KCdAsO4 in Cmcm | ML-DFT-HSE06 | predicted band gap E_g: 3.85 eV
rhombohedral NaBiO3 (0001)/orthorhombic perovskite BaTiO3 (100) interface | ML-r2SCAN+rVV10 with HSE06 band edges | VBO (NaBiO3 relative to BaTiO3): -1.32 eV
Li2ZnSnS4 in Pmn21 | ML-r2SCAN+rVV10 | modulus of rigidity (G): 19.9 GPa
rhenium in P63/mmc, isolated Mn solute atom | ML-DFT-r2SCAN | E_sol relative to the pure solute element: 0.22 eV
non-crystalline Mg25.5Si9.5Y8.2O56.8 | ML-DFT-r2SCAN (remark: a learned potential made the glass) | predicted energy gap including band tails: 4.05 eV
LiZnAgSnS4 in P42/nmc, zinc monovacancy, in the growth limit that most favours this defect | ML-r2SCAN with HSE06 band edges (remark: further charges may be stable) | defect formation energy at mid-gap: 1.45 eV
non-crystalline germanium-silicon-antimony-selenium (23 at.% Ge, 11 at.% Si, 28 at.% Sb and 38 at.% Se) | ML-r2SCAN+D3 (remark: a learned potential made the glass) | formation energy: -0.08 eV per atom
KCu2NbSe4 in Ama2, niobium-site tungsten | ML-DFT-HSE06 (remark: further charges may be stable) | (+/0) charge transition level above the VBM: 1.37 eV